A machine-learned model estimated all of the following values to approximate the stated functional; they are not calculations or measurements. Some random noise has been added.

For reference, the surrogate HSE06 binding energy E_b (isolated defects minus complex) for neutral pair from neutral constituents for the Ca–Co complex (Ca_{Si}–Co_{i}) in Si is about 3.09 eV.
Q: What is the surrogate HSE06 complex binding energy for neutral pair from neutral constituents (> 0 is attractive) for Hf on Ge's site next to interstitial Na in diamond-cubic Ge (Fd-3m)? A: about 0.7 eV.
Note that the surrogate HSE06 E$_{bind}$ for neutral pair from neutral constituents (positive means attraction) for a substitutional Sr atom complexed with O at an interstitial site in elemental silicon (Si) is about 1.5 eV.
In the surrogate HSE06 description of Ga on Ge's site next to Ta on Si's site in zinc-blende SiGe (F-43m, an ordered alloy), the complex binding energy for neutral defects (isolated defects minus complex) is 0.77 eV.
According to surrogate HSE06, the binding energy (positive if they attract) (between neutral defects) for As on Si's site next to Ca on Ge's site in zinc-blende SiGe (F-43m, an ordered alloy) equals 2.2 eV.
For the E_bind (neutral defects, positive = bound) of a Mg–Sr defect pair (Mg_Ge–Sr_Si) in zinc blende SiGe (ordered alloy), surrogate HSE06 yields 2.6 eV.
Density functional theory with surrogate HSE06 puts the E_bind (neutral pair from neutral constituents, energy cost of separating the pair) for a niobium-for-germanium substitution next to a barium-for-silicon substitution in zinc-blende Si0.5Ge0.5 (an ordered alloy) at 2.98 eV.
In surrogate HSE06, the complex binding energy (isolated defects minus complex) for neutral pair from neutral constituents associated with In on Si's site next to Pt on Si's site in zinc-blende SiGe (F-43m, an ordered alloy) is 0.2 eV.
Our surrogate HSE06 estimate of the interstitial-to-cluster binding energy for the dopant-decorated vacancy AlV in diamond cubic silicon after capturing an interstitial Ni atom (remark: all defects neutral) is 2.7 eV.
Density functional theory with surrogate HSE06 puts the complex binding energy (positive if bound) for neutral defects for the W interstitial adjacent to Si-site vanadium in zinc blende Si0.5Ge0.5 (compositionally ordered alloy) at 1.5 eV.
With exchange and correlation described by surrogate HSE06, the binding energy for neutral pair from neutral constituents (positive = bound) for substitutional niobium complexed with substitutional molybdenum in Si (elemental silicon) is 3.1 eV.
The surrogate HSE06 result for the binding energy (positive if they attract) (between neutral defects) of the B<sub>i</sub>-Ti<sub>i</sub> associate in Si is about 2.11 eV.
Method: surrogate HSE06; property: binding energy (positive if they attract) (between neutral defects); structure: the Ba_{Si}-Nb_{Si} associate in diamond cubic elemental silicon; value: about 3.46 eV.
For the binding energy (positive if they attract) (between neutral defects) of a substitutional Be atom neighboring a substitutional Ca atom in Ge, surrogate HSE06 yields 1.6 eV.
Our surrogate HSE06 estimate of the total binding energy for a vacancy whose nearest neighbours include two Al and one Mg in diamond cubic silicon (remark: all defects neutral) is 4.3 eV.
The table lists the surrogate HSE06 binding energy (positive if they attract) (between neutral defects) for a zirconium substitutional on silicon neighboring interstitial vanadium in zinc-blende SiGe (F-43m, #216, compositionally ordered alloy) as 1.3 eV.
Using surrogate HSE06, we find that the association energy (neutral defects, energy cost of separating the pair) for Si on Ge's site next to interstitial Pt in diamond-cubic Ge (Fd-3m) is 0.31 eV.
